CaF₈Li₂Mo (space group I-4); ML-r2SCAN; electron mass m* in the basal (ab) plane 17.0 m_e